1. SrAgIn2Sn in I4mm, tetragonal: ML-r2SCAN meta-GGA enthalpy of formation -0.41 eV atom⁻¹
2. ZrAl3 on diamond(111): ML-r²SCAN with HSE06 band edges (remark: this method failed a lab check) E_c − E_F at the interface 4.19 eV
3. C5H4NO3PSn in P21/c, monoclinic: ML-r²SCAN+rVV10 hole eff. mass 4.1 m_0
4. film of orthorhombic CrB(010) on cubic CaTe(100): ML-r²SCAN+rVV10 with HSE06 band edges (remark: this method failed a lab check) E_c − E_F at the interface 0.46 eV
5. Zr4PbB2N2 in P-6m2, hexagonal, (20-21) slab: ML-DFT (PBEsol) surface formation energy 1.96 J/m²
6. BaAg6Sn2 in P4/mmm, tetragonal, neutral v_Sn defect, Sn-rich growth conditions: ML-r²SCAN+rVV10 formation energy 1.45 eV
7. Na3YSc2S6 in C2/m, monoclinic: ML-r²SCAN+rVV10 shear modulus G 37.7 GPa
8. Bi2MgTiO6 in R3, rhombohedral: ML-r2SCAN meta-GGA ion-clamped dielectric constant (r²SCAN) 5.71
9. RbAcSiTe4 in P21/m, monoclinic, (010) slab: ML-r2SCAN meta-GGA NH2 adsorption energy (r2SCAN) 0.65 eV
10. amorphous Al63Si37 oxynitride with 30% N: ML-r²SCAN with HSE06's shift (remark: a learned potential made the glass; this method failed a lab check) estimated optical band gap (Tauc) 5.20 eV
11. monolayer MoS2 on Ta(111): ML-r²SCAN+rVV10 unrelaxed work of adhesion 2.30 J/m²
12. RbBSe3 in P21/c, monoclinic, F_Se defect: ML-r²SCAN+rVV10 with HSE06 band edges (remark: further charges may be stable) (0/-1) defect level above the top of the valence band 0.98 eV
13. KTaSb2O6 in Pmm2, orthorhombic, C_O defect: ML-HSE06 hybrid DFT (remark: further charges may be stable) (0/-1) defect level above the top of the valence band 1.77 eV
14. Ga5As3S3 in Pmm2: ML-r²SCAN and r²SCAN+rVV10 static dielectric constant ε_0 11.1
15. Cu3Au(111)/1L-SnS2 contact: ML-r²SCAN+rVV10 unrelaxed work of adhesion 1.33 J/m²
16. Ir(111) bonded to AlF3(11−20): ML-r²SCAN+rVV10 with HSE06 band edges E_c − E_F at the interface 2.34 eV
17. Ca3Zn on amorphous HfSiO4: ML-r2SCAN meta-GGA (remark: a learned potential made the glass) unrelaxed W_sep 2.68 J/m²
18. FeGe4Te3S3 in Pc: ML-r²SCAN+D4 enthalpy of formation -0.13 eV atom⁻¹
19. Ca2CuZn2As3 in P63/mmc, hexagonal, v_As defect: ML-DD-RSH-CAM (remark: further charges may be stable) (+1/0) defect level above the top of the valence band 0.40 eV
20. amorphous Si83Cu17 at 2.659 g/cm³: ML-r²SCAN+rVV10 (remark: a learned potential made the glass) formation energy per atom 0.26 eV atom⁻¹
21. ordered MgI0.5Cl1.5 in R-3m, rhombohedral, Cl_i defect, growth conditions most conducive to defect formation: ML-r²SCAN+rVV10 with HSE06 band edges (remark: further charges may be stable) energy of defect formation with the Fermi level at the gap centre 2.90 eV
22. a-SiO2/a-HfO2 interface with NdO_x interlayer (Nd dose 3.6×10¹⁴ cm⁻²): ML-r2SCAN meta-GGA (remark: a learned potential made the glass; this method failed a lab check; the HfO2 is largely crystalline) Vth change -0.574 V
23. interface between NiZn and Si(100), with Pd segregated at the interface: ML-r²SCAN with HSE06 band edges (remark: this method failed a lab check) E_c − E_F at the interface 0.56 eV
24. Nb3Mo in Fm-3m, cubic, (110) slab: ML-RPBE N2 adsorption energy (RPBE) -1.90 eV
25. Li3VSi2Bi6 in P21, monoclinic: ML-r2SCAN meta-GGA bulk modulus K 31.6 GPa
26. Na2Pd(OH)6 homobilayer: ML-r²SCAN+rVV10 (remark: this method failed a lab check) work of separation 0.602 J/m²
27. ZnTeP2 in I-42d, tetragonal: ML-r²SCAN, quasi-harmonic to first order r²SCAN orientation-averaged coefficient of linear thermal expansion at 300 K 7.8 ppm/K
28. film of cubic MgPd(111) on orthorhombic Y3GaO6(110): ML-r²SCAN+rVV10 with HSE06 band edges (remark: this method failed a lab check) E_c − E_F at the interface 1.70 eV
29. CoAl(110) bonded to LaScO3(010): ML-r²SCAN+rVV10 (remark: this method failed a lab check) work of separation 1.44 J/m²
30. melt-quenched amorphous GaInSbTeS (atomic ratio Ga:In:Sb:Te:S = 7:4:32:52:5): an ML model of a learned potential ρ 5.75 g/cc
31. Pd3Zn2Al in Cmmm: ML-r2SCAN meta-GGA shear modulus G 43.7 GPa
32. ScZn4 in I4/mmm, tetragonal: ML-r2SCAN meta-GGA shear modulus G 30.8 GPa